Learned estimates of DFT results for real and hypothetical materials.

When monoclinic Y8RhAu2 (C2/m) is calculated with ML-DFT-r2SCAN, the predicted energy gap is 0.00 eV.
We ran ML-DFT-r2SCAN on monoclinic SmHoAl4Ni2 (Pm) (remark: 4f levels left out) and found that its predicted energy gap is 0.00 eV.
We ran ML-r2SCAN+rVV10 on monoclinic PbSn2Cl6 (P21/c) and found that its predicted energy gap is 3.50 eV.
We ran ML-r2SCAN+rVV10 on Sr2La3Si5Bi12Pt8 (Cm) and found that its predicted energy gap is 0.00 eV.
When trigonal Hf8ScIn3Ge2B3 (P312) is calculated with ML-DFT-r2SCAN, the predicted energy gap is 0.00 eV.
We ran ML-r2SCAN+U on rhombohedral SrCo(SeO4)2 (R-3) and found that its predicted energy gap is 3.30 eV.
When monoclinic C6H18N2O6S2Zn (C2/c) is calculated with ML-r2SCAN+rVV10, the predicted energy gap is 5.32 eV.
We ran ML-DFT-r2SCAN on monoclinic Sr2Ge2BHN4 (P21) and found that its predicted energy gap is 2.43 eV.
We ran ML-r2SCAN+rVV10 on orthorhombic TcCd7As16 (I222) and found that its predicted energy gap is 0.27 eV.
When hexagonal Cs7KZn4S8 (P-62m) is calculated with ML-r2SCAN+rVV10, the predicted energy gap is 2.51 eV.
When triclinic C20H16Br4O4 (P-1) is calculated with ML-r2SCAN+rVV10, the predicted energy gap is 3.08 eV.
We ran ML-DFT-r2SCAN on orthorhombic NaCaAsO4 (Cmcm) and found that its predicted energy gap is 4.35 eV.